Learned estimates of DFT results for known or invented materials:

ML-r2SCAN gives LiInSiF6 (P312) a static dielectric constant of 12.2.

ML-r2SCAN predicts that YRhTiO5 (yttrium rhodium titanium oxide) (R3) has a static dielectric constant of 24.8.

ML-r²SCAN+U and HSE06 predicts that Ca2GaCo3MoO12 (P-4) has a static dielectric constant of 16.7.

ML-r²SCAN+U gives La2MoO6 (lanthanum molybdenum oxide) (C2/c) a static dielectric constant of 18.3.

ML-r²SCANh predicts that Ac2ScGaO6 (R-3) has a static dielectric constant of 30.5.

ML-r²SCAN+U and HSE06 predicts that LuScAl2O6 (Pmc21) has a static dielectric constant of 17.2.

ML-r²SCANh predicts that ordered Al0.125Ga0.875N (Cm) has a static dielectric constant of 9.3.

ML-r2SCAN gives NaAsP2O7 (P1) a static dielectric constant of 8.2.

ML-r²SCAN and HSE06 gives H2V2O7 (C2/m) a static dielectric constant of 11.6.

ML-r²SCAN+U and HSE06 gives Mg3VO8As (C2/m) a static dielectric constant of 8.0.

ML-r²SCAN and r²SCAN+rVV10 predicts that AsSb3Te6 (Cm) has a static dielectric constant of 113.

ML-r2SCAN gives Ga27P25N2 (P1) a static dielectric constant of 12.4.

ML-r²SCAN and HSE06 gives Y2HgO4 (yttrium mercury oxide) (I4/mmm) a static dielectric constant of 19.6.

ML-r²SCAN+U, with HSE06's ε∞ predicts that Ba2MoO5 (P212121) has a static dielectric constant of 21.8.

ML-r²SCAN+U and PBEsol+U gives FeSbO2F2 (C2/c) a static dielectric constant of 19.7.

ML-r²SCAN and r²SCAN+rVV10 gives BiSbS3 (R3m) a static dielectric constant of 106.